Surrogate-model predictions

estimated HSE06 predicts that Nb on Zr's site next to interstitial K in monoclinic ZrO2 (space group P21/c) has a binding energy Eb (neutral defects, positive means attraction) of 1.19 eV.
ML-estimated HSE06 predicts that the C-Si pair (C_Hf–Si_Hf) in monoclinic HfO2 has a binding energy Eb (EF at midgap, positive means attraction) of 1.17 eV.
ML-HSE06 predicts that the Hf-Be pair (Hf_Ga–Be_i) in monoclinic Ga2O3 has a binding energy Eb (EF at midgap, positive means attraction) of -0.78 eV.
surrogate HSE06 predicts that the O-Si pair (O_In–Si_In) in bixbyite In2O3 has a binding energy Eb (Fermi level at the host's own trapped hole's level, positive means attraction) of 0.7 eV.